{"compound": "Si2CO2", "space_group": "Cm", "system": "at 300 K", "method": "ML-r2SCAN+U", "lattice contribution to thermal conductivity in the isotopically pure limit [W/m-K]": 61}
{"compound": "Be2SeO", "space_group": "Pna21, no. 33", "method": "ML-r²SCAN", "r2SCAN-BTE orientationally averaged lattice thermal conductivity at 300 K in the isotopically pure limit [W/m-K]": 46}
{"compound": "Pd(MnO3)2", "space_group": "P21/c, no. 14", "system": "T = 300 K", "method": "ML-r2SCAN+rVV10", "lattice contribution to thermal conductivity in the isotopically pure limit [W/m-K]": 44}
{"compound": "MgTiWO6", "space_group": "P42nm, no. 102", "system": "T = 300 K", "method": "ML-r²SCAN", "lattice contribution to thermal conductivity in the isotopically pure limit [W/m-K]": 5.4}
{"compound": "Al11O15N", "space_group": "P1, no. 1", "system": "T = 300 K", "method": "ML-r²SCAN", "lattice contribution to thermal conductivity in the isotopically pure limit [W/m-K]": 29.3}
{"compound": "Rb2Cu2TeS", "space_group": "Immm, no. 71", "system": "T = 300 K", "method": "ML-r²SCAN", "lattice contribution to thermal conductivity in the isotopically pure limit [W/m-K]": 0.88}
{"compound": "Hf2Zr3I3Br2N5", "space_group": "P1", "system": "at 300 K", "method": "ML-r2SCAN+rVV10", "lattice contribution to thermal conductivity in the isotopically pure limit [W/m-K]": 5.8}
{"compound": "CoBO3", "space_group": "R-3c, no. 167", "method": "ML-r²SCAN", "r2SCAN-BTE orientationally averaged lattice thermal conductivity at 300 K in the isotopically pure limit [W/m-K]": 71}
{"compound": "Sc3Bi5O12", "space_group": "I-43m", "system": "at 300 K", "method": "ML-r²SCAN", "lattice contribution to thermal conductivity in the isotopically pure limit [W/m-K]": 1.23}
{"compound": "C15H13MnNO5", "space_group": "P-1, no. 2", "method": "ML-r²SCAN", "r2SCAN-BTE orientationally averaged lattice thermal conductivity at 300 K in the isotopically pure limit [W/m-K]": 2.12}
{"compound": "Mg3VO4", "space_group": "P2/c, no. 13", "system": "T = 300 K", "method": "ML-r2SCAN+U", "lattice contribution to thermal conductivity in the isotopically pure limit [W/m-K]": 26.4}
{"compound": "NaMgRhH6", "space_group": "P1, no. 1", "system": "T = 300 K", "method": "ML-r²SCAN", "lattice contribution to thermal conductivity in the isotopically pure limit [W/m-K]": 4.0}
{"compound": "Mg2In2Se4S", "space_group": "P-3m1, no. 164", "method": "ML-r2SCAN+rVV10", "r2SCAN-BTE orientationally averaged lattice thermal conductivity at 300 K in the isotopically pure limit [W/m-K]": 3.12}
{"compound": "Na2MgGeO4", "space_group": "Pc, no. 7", "system": "temperature: 300", "method": "ML-r²SCAN", "r2SCAN-BTE orientationally averaged lattice thermal conductivity at 300 K in the isotopically pure limit [W/m-K]": 8.0}
{"compound": "SrGeMoAu2O6", "space_group": "P-1, no. 2", "system": "T = 300 K", "method": "ML-r²SCAN", "lattice contribution to thermal conductivity in the isotopically pure limit [W/m-K]": 3.5}
{"compound": "Sr2CaB6O12", "space_group": "R-3, no. 148", "system": "T = 300 K", "method": "ML-r²SCAN", "lattice contribution to thermal conductivity in the isotopically pure limit [W/m-K]": 2.30}